melt-quenched amorphous Sn-Ga-In-W-O (cation ratio Sn:Ga:In:W = 48:26:14:12) by ML-r2SCAN+rVV10 (remark: a learned potential made the glass) → E 112 GPa
amorphous La80Mg20 oxide by ML-r2SCAN+rVV10 (remark: a learned potential made the glass) → E 81 GPa